Estimated by a model fitted to DFT

{"formula": "tetragonal Mo2B(001)/rock-salt InTe(100) stack", "xc": "ML-estimated r2SCAN+rVV10", "work of separation [J/m²]": 2.49}
{"formula": "tetragonal Ni2B(101)/tetragonal La2O2Te(102) stack", "xc": "ML-estimated r2SCAN+rVV10", "remark": "this method failed a lab check: work of separation", "work of separation [J/m²]": 1.25}